Surrogate-model predictions.

At the ML-r2SCAN+rVV10 with HSE06 band edges level, the Hf3AlN(001)/InGaSb2(001) [zincblende (100)] interface (remark: this method failed a lab check) shows a Schottky barrier Φn of 0.08 eV.
According to ML-DFT-r2SCAN, H-terminated diamond(110) covered by scandium monosilicide has an interfacial energy γ of 0.57 J/m^2.
According to ML-DFT-r2SCAN, Ca in an hcp Co matrix (T = 750 K) has a GB segregation free energy of -1.35 eV.
At the ML-r2SCAN+rVV10 level, Tm3Hf3In8Sn6Bi16 (No. 47) (remark: 4f levels left out) shows a predicted bandgap of 0.00 eV.
According to ML-r2SCAN+rVV10, Ba2CaSe3 (No. 164) (remark: without LO-TO splitting) has a highest-frequency Γ mode without LO–TO splitting of 212 1/cm.
At the ML-DFT-r2SCAN level, a (10-14)-oriented Lu3GeCo8 surface (No. 160) shows a specific surface energy of 1.86 J/m^2.
According to ML-DFT-r2SCAN, Hf35TiNb7Sn28Hg (P4/mmm) has an unscreened plasma frequency of 2.73 eV.
According to ML-HSE06 + SOC, the interface of InAsP (50% P) with AlAsSb (43.75% Sb) grown on GaSb(001) (remark: this method failed a lab check) has an Ev(InAs0.5P0.5) - Ev(AlAs0.5625Sb0.4375) of -0.14 eV.
According to ML-DFT-r2SCAN, ScNi3Si2 (No. 12) has a bulk modulus of 172 GPa.
According to ML-DFT-r2SCAN, a (111)-oriented Hf5Co2In4 surface (No. 55) has a specific surface energy of 1.72 J/m^2.
According to ML-HSE06 + SOC, the interface of AlAsSb (12.5% Sb) with Al0.75Ga0.25As0.875Sb0.125 grown on GaSb(001) (remark: this method failed a lab check) has an Ec(Al0.75Ga0.25As0.875Sb0.125) - Ec(AlAs0.875Sb0.125) of 0.06 eV.
According to ML-DFT-r2SCAN, a (20-21)-oriented ordered Ga0.25Al0.75N surface (No. 186) has a meta-GGA (r2SCAN) adsorption energy for *Cl of -1.13 eV.
At the ML-r2SCAN with hybrid band edges level, Zn0.6Nd0.4O1.2 on a gallium nitride substrate (remark: a learned potential made the glass; this method failed a lab check; 4f levels left out) shows a conduction band offset (Zn0.6Nd0.4O1.2 minus GaN) of 0.29 eV.
According to ML-DFT-r2SCAN, Ce3CuSiTe7 (P63) has a CBM effective mass of 7.3 m0.
At the ML-DFT-PBEsol level, a (010)-oriented Sc14Cr6InSbP6 surface (No. 44) shows a vacuum work function of 3.48 eV.
At the ML-DFT-r2SCAN level, CuGaGe2O6 (C2/m) shows a shear modulus of 34.8 GPa.